# Estimates from a network trained on simulations for materials that may not exist

## ScFeIr2 in Cmcm
ML-r2SCAN results
plasma frequency ω$_p$: 2.94 eV

## Mg4PtZn in P4/mmm
ML-r2SCAN results
plasma frequency ω$_p$: 6.61 eV